Properties predicted by machine learning for possibly hypothetical materials:

We ran ML-r2SCAN+U on BaHgInF7(111) surface (P2/c) (from the bulk band edges) and found that its ionization potential is 8.2 eV.